ML-DFT-r2SCAN predicts that Ba6NiAl2 (space group P-62m) has an interband imaginary permittivity ε″ at 2 eV of 12.2.